Properties predicted by machine learning for known or invented materials (not first-principles results):

When Ca4SnO5 in Cmc21 is calculated with ML-r²SCAN, the electronic part of the relative permittivity (εel) is 4.3.